Neural-network predictions for real and hypothetical materials.

[ML-DFT-HSE06] Cs2GeSe3 [Cmce], (100) surface, from the bulk band edges: ionization energy = 4.86 eV
[ML-DFT-HSE06] cubic Cr₄GaNiSe₈(311) surface [F4̄3m], from the bulk band edges: ionization energy = 5.65 eV
[ML-DFT-HSE06] monoclinic Ag₂In₂S₆Si(111̄) surface [Cc], from the bulk band edges: ionization energy = 6.58 eV
[ML-DFT-HSE06] monoclinic As₃Ca₂F₆Zn(111̄) surface [P2₁/c], from the bulk band edges: ionization energy = 4.85 eV
[ML-r2SCAN+U] trigonal F₆GeSnZn(101̄2) surface [P3̄1c], from the bulk band edges: ionization energy = 6.41 eV
[ML-DFT-HSE06] monoclinic CaFeGa₃O₇(001) surface [P2₁], from the bulk band edges: ionization energy = 7.91 eV
[ML-DFT-HSE06] monoclinic Co₃Te₄V(100) surface [C2], from the bulk band edges: ionization energy = 5.17 eV
[ML-DFT-HSE06] monoclinic bismuth oxyselenide (Bi₂O₂Se) [C2/c], (311) slab, from the bulk band edges: ionization energy = 5.30 eV
[ML-DFT-r2SCAN] BeS [P63mc], (10-10) surface, from the bulk band edges: ionization energy = 6.64 eV
[ML-DFT-HSE06] orthorhombic AgAsBaS₄(001) surface [Pnma], from the bulk band edges: ionization energy = 5.62 eV
[ML-DFT-HSE06] monoclinic Ac₂O₇Ti₂(201) surface [C2/m], from the bulk band edges: ionization energy = 7.07 eV
[ML-DFT-HSE06] tetragonal As₈K₂Sn₂Zn₇(101) surface [P4₂/nmc], from the bulk band edges: ionization energy = 4.08 eV
[ML-DFT-r2SCAN] hexagonal InMg₃N₃(101̄1) surface [P6₃/mmc], from the bulk band edges: ionization energy = 4.13 eV
[ML-DFT-r2SCAN] AgZnPO4 [Pna21], (010) surface, from the bulk band edges: ionization energy = 6.88 eV
[ML-DFT-r2SCAN] Ca5P4 [Cmce], (110) surface, from the bulk band edges: ionization energy = 3.26 eV
[ML-DFT-HSE06] orthorhombic BaO₄Zn₃(010) surface [Cmmm], from the bulk band edges: ionization energy = 5.20 eV
[ML-r2SCAN+rVV10] monoclinic HgI₄Rb₂(001) surface [P2₁/m], from the bulk band edges: ionization energy = 5.43 eV
[ML-DFT-HSE06] orthorhombic CaMn₂NP(001) surface [Cmcm], from the bulk band edges: ionization energy = 3.98 eV
[ML-DFT-r2SCAN] orthorhombic Al₄Ca₄O₁₆ScY₃(013) surface [Pnma], from the bulk band edges: ionization energy = 6.37 eV
[ML-r2SCAN+U] orthorhombic Fe₂LaO₅(010) surface [Pbam], from the bulk band edges: ionization energy = 5.93 eV
[ML-DFT-HSE06] orthorhombic Br₅Ca₆O₂₀Sr₄V₅(010) surface [Pbcm], from the bulk band edges: ionization energy = 7.22 eV
[ML-DFT-HSE06] tetragonal LiMgNbO₄(001) surface [P4₃22], from the bulk band edges: ionization energy = 8.00 eV
[ML-DFT-r2SCAN] cubic Cs₂F₆HgPd(110) surface [Fm3̄m], from the bulk band edges: ionization energy = 6.08 eV
[ML-DFT-HSE06] MgRh2S4 [Fd-3m], (100) surface, from the bulk band edges: ionization energy = 6.25 eV